# Machine-learning estimates for real and hypothetical materials

triclinic C₈H₈O₄Sn in P1̄, No. 2
functional: ML-r²SCAN+rVV10
electron effective mass: 3.8 m_0

monoclinic Al₄GaNi₃Pd₄ in Cm, No. 8
functional: ML-DFT-r2SCAN
electrical resistivity at 300 K: 11.1 uOhm cm

BeV2O6 in C2/c, (20-1) surface
functional: ML-r²SCAN+U+rVV10
VBM depth below vacuum: 8.98 eV

monoclinic CeKO₁₂P₄ in P2₁, No. 4
functional: ML-r²SCAN+U
remark: without LO-TO splitting
highest Γ-point phonon frequency: 1309 cm-1

KNbO3/CaTiO3 on Ca0.5Pb0.5HfO3(001)
functional: an ML model of a dielectric-dependent hybrid + SOC
remark: this method failed a lab check
conduction-band edge of the second layer above that of the first layer: 0.68 eV

monoclinic Cd₂Mg₇Se₆SnTe₄ in C2/c, No. 15
functional: ML-r²SCAN+rVV10
bulk modulus B: 47.3 GPa

monoclinic ordered TeMo₀.₅W₀.₅SeF₁₂ in Cc, No. 9
functional: ML-r²SCAN+U+rVV10
electron effective mass: 32 m_0

monoclinic C₁₁H₁₁Br₂N₂Sb in P2₁/m, No. 11
functional: ML-r²SCAN+rVV10
shear modulus G: 5.4 GPa

TeC in P63mc, temperature: 300
functional: ML-DFT-r2SCAN
isotopically pure average lattice thermal conductivity at 300 K (r2SCAN, BTE): 30.7 W/m-K

a-DyInO₃ gate dielectric on 4H-SiC
functional: ML-r²SCAN with hybrid band edges
remark: a learned potential made the glass; this method failed a lab check; 4f levels left out
electron tunneling barrier: -1.44 eV

melt-quenched amorphous SiYAlON (28 at.% Si, 7.5 at.% Y, 1.9 at.% Al, 47.6 at.% O and 15 at.% N)
functional: ML-DFT-r2SCAN
remark: a learned potential made the glass
predicted band gap (tail states included): 3.75 eV

melt-quenched amorphous Te-Ge-Se-Al (19 at.% Ge, 13 at.% Se and 11 at.% Al, balance Te)
functional: ML-r²SCAN+D3
remark: a learned potential made the glass
E_form: -0.11 eV/atom